{"formula": "HfY6Ge6", "sg": "P6/mmm", "xc": "ML-r²SCAN", "plasma frequency along the direction where it is highest [eV]": 3.11}
{"formula": "Mg2IrAu3", "sg": "R-3m", "xc": "ML-r²SCAN", "plasma frequency along the direction where it is highest [eV]": 4.83}